ML-r2SCAN+rVV10 with HSE06 band edges gives monolayer HfS2 on In(001) (remark: this method failed a lab check) a Schottky barrier to the conduction band of 0.27 eV. ML-r2SCAN+rVV10 with HSE06 band edges gives monolayer HfS2 on Mg(10-10) (remark: this method failed a lab check) a Schottky barrier to the conduction band of 0.25 eV. ML-r2SCAN+rVV10 with HSE06 band edges gives P63/mmc Ti(10-10) on P63/mmc MnTe(0001) (remark: this method failed a lab check) a Schottky barrier to the conduction band of 0.79 eV. ML-r2SCAN+rVV10 predicts that Fm-3m Ca(111) deposited on F-43m ZnSe(110), coincidence cell 2 (remark: this method failed a lab check) has a separation work of 1.66 J/m². ML-r2SCAN+U gives LiCoO2 [P21/c] a heat of formation of -1.58 eV atom⁻¹. ML-r2SCAN+rVV10 with HSE06 band edges predicts that R-3m RbDyS2(0001) on top of Pnma SnSe(100) (remark: 4f levels left out) has a valence band offset ΔEv (positive if lower in SnSe) of 0.75 eV. ML-r2SCAN gives Gd2Hf2In [P4/mbm] a predicted bandgap energy of 0.00 eV. ML-PBEsol predicts that MgScYZn [P4mm] has a rigidity modulus of 29.7 GPa. ML-HSE06 + SOC gives In0.4375Ga0.5625As/GaAs on InP(001) (remark: this method failed a lab check) a conduction band offset ΔEc (positive if lower in In0.4375Ga0.5625As) of 0.21 eV. ML-r2SCAN predicts that PdPtSb2Sr [I-4m2] has an ωp of 4.65 eV. ML-r2SCAN+rVV10 gives the NiSc (110) surface [Pm-3m] a workfunction of 3.67 eV. ML-r2SCAN predicts that the Pd_Nb + Nb_Pd antisite pair in Nb6Pd7 [R-3m] (charge: 0) has a close anti-site pair energy of 0.52 eV.